Q: What does ML-r2SCAN give for an amorphous SiO2/HfO2 gate stack with 75% Ti–25% Y oxide dipole layer (remark: a learned potential made the glass; this method failed a lab check; the HfO2 is largely crystalline)?
A: The ΔVt is -0.119 V.

Q: What does ML-r2SCAN give for an amorphous SiO2/HfO2 gate stack with 75% Te–25% Ho oxide dipole layer (remark: a learned potential made the glass; this method failed a lab check; the HfO2 is largely crystalline)?
A: The ΔVt is -0.687 V.